Estimated by a model fitted to DFT

[ML-estimated r²SCAN+rVV10] LaBO3(101)/Ba2OTe(001) stack: work of interfacial separation = 0.9 J/m2
[ML-estimated r²SCAN+rVV10] P63/mmc Ta3AlC2(0001) on I-42d AgInS2(110) (remark: this method failed a lab check: work of separation): work of interfacial separation = 2.83 J/m2
[ML-estimated r²SCAN+rVV10] Ca3SnO(110)/LiAlSi(110) stack: work of interfacial separation = 0.96 J/m2
[ML-estimated r²SCAN+rVV10] Fm-3m K2Se(111) on P42/nmc ZrO2(100): work of interfacial separation = 0.49 J/m2
[ML-estimated r²SCAN+rVV10] P63/mcm Hf5Ge3(10-10) on P-4m2 InGaP2(112) [zincblende (110)] (remark: this method failed a lab check: work of separation): work of interfacial separation = 2.66 J/m2
[ML-estimated r²SCAN+rVV10] In(101)/Al(110) stack: work of interfacial separation = 1.23 J/m2
[ML-estimated r²SCAN+rVV10] Fd-3m C(111) on Pnma Ca2Sn(100): work of interfacial separation = 1.88 J/m2
[ML-estimated r²SCAN+rVV10] PdSb2(100)/TiW(100) [bcc (100)] stack: work of interfacial separation = 2.89 J/m2
[ML-estimated r²SCAN+rVV10] YGe(001)/ThIr5(10-10) stack: work of interfacial separation = 3.9 J/m2
[ML-estimated r²SCAN+rVV10] Fd-3m ZrW2(110) on Pm-3m RuAl(110): work of interfacial separation = 4.76 J/m2
[ML-estimated r²SCAN+rVV10] Sr2Si(100)/Fe2O3(10-11) stack: work of interfacial separation = 2.59 J/m2
[ML-estimated r²SCAN+rVV10] Pm-3m LaSn3(110) on Pbcn AlTaO4(010) (remark: this method failed a lab check: work of separation): work of interfacial separation = 0.97 J/m2
[ML-estimated r²SCAN+rVV10] R-3 La4Ti3O12(0001) on R-3 ZnPdF6(01-12): work of interfacial separation = 0.94 J/m2
[ML-estimated r²SCAN+rVV10] Im-3m Ta(100) on Fm-3m Ca(111): work of interfacial separation = 1.88 J/m2
[ML-estimated r²SCAN+rVV10] Na2O(111)/AlP(111)A stack: work of interfacial separation = 1.77 J/m2
[ML-estimated r²SCAN+rVV10] Pnma LaYO3(100) on Cmcm MgTi2O5(001): work of interfacial separation = 1.37 J/m2